- Ga₀.₇Zr₀.₃O₁.₆₅ gate dielectric on GaN: ML-r2SCAN with hybrid band edges (remark: a learned potential made the glass; this method failed a lab check) conduction band offset (Ga₀.₇Zr₀.₃O₁.₆₅ minus GaN) 0.91 eV
- amorphous TeO₂-WO₃-SnO₂ (18 mol% WO₃ and 10 mol% SnO₂, balance TeO₂): ML-r2SCAN+rVV10 (remark: a learned potential made the glass) formation energy E_f -1.41 eV atom⁻¹
- orthorhombic Ni₂Ge, (100)-oriented surface: ML-r2SCAN meta-GGA workfunction 4.78 eV
- Mg₇TiMnSe₈S₂ (Fm-3m): ML-r2SCAN+rVV10 r2SCAN-BTE orientationally averaged lattice thermal conductivity at 300 K in the isotopically pure limit 3.22 W/mK
- CaSc₆W₁₂O₄₃ (P-1), (01-1)-oriented surface: ML-r2SCAN meta-GGA VBM depth below vacuum 4.99 eV
- BaGe₂O₅ (C2/c), (10-1)-oriented surface, from the bulk band edges: ML-HSE06 hybrid DFT VBM depth below vacuum 7.81 eV
- ordered KSe₀.₅S₀.₅ (Imm2), (011)-oriented surface: ML-r2SCAN meta-GGA specific surface energy 0.22 J/m2
- amorphous B46H54 at 2.072 g/cm³: ML-r2SCAN meta-GGA (remark: a learned potential made the glass) static k value 8.1
- NaSnGeCl₅ (C2/c): ML-HSE06 hybrid DFT predicted electronic band gap 3.55 eV
- HfO₂ with a crystalline TaZrN₂ metal gate: ML-r2SCAN meta-GGA (remark: a learned potential made the glass; this method failed a lab check) WF_eff 4.29 eV
- Cs₅SiBiP₂ (P2₁/m), temperature: 300: ML-r2SCAN meta-GGA r2SCAN-BTE orientationally averaged lattice thermal conductivity at 300 K in the isotopically pure limit 0.278 W/mK
- Pm-3m ThRh3(100) on R-3m RbLuSe2(0001): ML-r2SCAN+rVV10 with HSE06 band edges (remark: this method failed a lab check) Schottky barrier height for electrons 2.65 eV